monoclinic Ba₃SeS₂ (C2/c) | ML-r2SCAN with spin–orbit coupling | spin-splitting parameter α of the valence band 0.0000 eV Å
monoclinic Ca₃NCl₃ (P2₁/m) | ML-r2SCAN with spin–orbit coupling | spin-splitting parameter α of the valence band 0.0000 eV Å
orthorhombic CsK₂LiHf₂Te₆ (Ima2) | ML-r2SCAN with spin–orbit coupling | spin-splitting parameter α of the valence band 0.1483 eV Å
rhombohedral K₂Ge(SeO₃)₂ (R3̄m) | ML-r2SCAN with spin–orbit coupling | spin-splitting parameter α of the valence band 0.0000 eV Å